# Output of a DFT surrogate (not calculations)

1. Sc4SnPo2Pd3 (space group P-3): ML-r2SCAN compression modulus 87 GPa
2. Bi(0001) on BaO-ended BaZrO3(001) (cubic perovskite structure): ML-r²SCAN+rVV10 with HSE06 band edges n-type Schottky barrier 2.8 eV
3. triclinic CsTeI3 (space group P1): ML-r²SCAN+rVV10 predicted band gap 1.3 eV
4. cubic barium silicide Ba3Si23 (space group Pm-3n): ML-r2SCAN plasma frequency 2.4 eV